Machine-learning estimates for real and hypothetical materials

We ran ML-r2SCAN+U on Cs4K6Li3Mn6F28 [P1, No. 1] and found that its slope of Eg versus pressure is -29 meV/GPa.

When NbPt4 [I4/m, No. 87] is calculated with ML-DFT (r2SCAN), the elastic modulus is 258 GPa.